## ZrPd3 in contact with GaN(0001)
ML-r²SCAN with HSE06 band edges results
remark: this method failed a lab check
electron barrier: 1.2 eV

## YCu5 in contact with Si(111)
ML-r²SCAN with HSE06 band edges results
remark: this method failed a lab check
electron barrier: 0.3 eV

## ZrVSi in contact with α-Ga2O3(0001)
ML-r²SCAN with HSE06 band edges results
remark: this method failed a lab check
electron barrier: 0.0 eV

## TiAl3 on 4H-SiC(0001)
ML-r²SCAN with HSE06 band edges results
remark: this method failed a lab check
electron barrier: 1.2 eV

## RhTe2 in contact with Si(100)
ML-r²SCAN with HSE06 band edges results
remark: this method failed a lab check
electron barrier: 0.5 eV

## Zr3Si2 on ZnO(0001)
ML-r²SCAN with HSE06 band edges results
remark: this method failed a lab check
electron barrier: -0.7 eV

## Ti5Si3 in contact with GaN(0001)
ML-r²SCAN with HSE06 band edges results
remark: this method failed a lab check
electron barrier: 0.2 eV

## Ir in contact with GaN(000-1)
ML-r²SCAN with HSE06 band edges results
remark: this method failed a lab check
electron barrier: 1.1 eV

## Sc3FeC4 on Si(001)
ML-r²SCAN with HSE06 band edges results
remark: this method failed a lab check
electron barrier: 0.2 eV

## TaSn2 in contact with AlN(000-1)
ML-r²SCAN with HSE06 band edges results
remark: this method failed a lab check
electron barrier: 2.9 eV

## Ca2In in contact with InAlAs2(001)
ML-r²SCAN with HSE06 band edges results
remark: this method failed a lab check
electron barrier: 0.1 eV

## MgEr on AlAs(001)
ML-r²SCAN with HSE06 band edges results
remark: this method failed a lab check; 4f levels left out
electron barrier: 0.4 eV

## Nb5Sb4 in contact with Ge(110)
ML-r²SCAN with HSE06 band edges results
remark: this method failed a lab check
electron barrier: 0.6 eV

## Y2C on AlGaAs2(001)
ML-r²SCAN with HSE06 band edges results
remark: this method failed a lab check
electron barrier: 0.4 eV

## YIr2 in contact with InGaP2(001)
ML-r²SCAN with HSE06 band edges results
remark: this method failed a lab check
electron barrier: 0.6 eV

## HfRh3 in contact with AlGaN2(000-1)
ML-r²SCAN with HSE06 band edges results
remark: this method failed a lab check
electron barrier: 2.0 eV

## Nb6C5 in contact with Cd2SeTe(001)
ML-r²SCAN with HSE06 band edges results
remark: this method failed a lab check
electron barrier: -0.1 eV

## LaZn5 on GaN(000-1)
ML-r²SCAN with HSE06 band edges results
remark: this method failed a lab check
electron barrier: 1.1 eV

## VPd2 in contact with Ga2AsP(001)
ML-r²SCAN with HSE06 band edges results
remark: this method failed a lab check
electron barrier: 1.1 eV

## TaRu in contact with CdZnTe2(001)
ML-r²SCAN with HSE06 band edges results
remark: this method failed a lab check
electron barrier: 0.7 eV

## Ni2Ge in contact with AlGaN2(000-1)
ML-r²SCAN with HSE06 band edges results
remark: this method failed a lab check
electron barrier: 2.3 eV

## FePt3 on c-BN(110)
ML-r²SCAN with HSE06 band edges results
remark: this method failed a lab check
electron barrier: 3.1 eV

## Sc3In on AlP(001)
ML-r²SCAN with HSE06 band edges results
remark: this method failed a lab check
electron barrier: 0.3 eV

## V5Si3 in contact with H-terminated diamond(100)
ML-r²SCAN with HSE06 band edges results
remark: this method failed a lab check
electron barrier: 4.9 eV

## IrTe2 in contact with InGaAs2(001)
ML-r²SCAN with HSE06 band edges results
remark: this method failed a lab check
electron barrier: 0.1 eV

## TaC in contact with 4H-SiC(000-1)
ML-r²SCAN with HSE06 band edges results
remark: this method failed a lab check
electron barrier: 0.2 eV

## YRh5 in contact with Ga2AsP(110)
ML-r²SCAN with HSE06 band edges results
remark: this method failed a lab check
electron barrier: 1.1 eV

## CuTe in contact with AlGaN2(0001)
ML-r²SCAN with HSE06 band edges results
remark: this method failed a lab check
electron barrier: 1.1 eV

## YB12 in contact with O-terminated diamond(110)
ML-r²SCAN with HSE06 band edges results
remark: this method failed a lab check
electron barrier: 2.9 eV

## NiGe on AlN(10-10)
ML-r²SCAN with HSE06 band edges results
remark: this method failed a lab check
electron barrier: 2.8 eV

## Mo2B in contact with c-BN(110)
ML-r²SCAN with HSE06 band edges results
remark: this method failed a lab check
electron barrier: 3.0 eV

## AuCu in contact with CdZnTe2(110)
ML-r²SCAN with HSE06 band edges results
remark: this method failed a lab check
electron barrier: 0.7 eV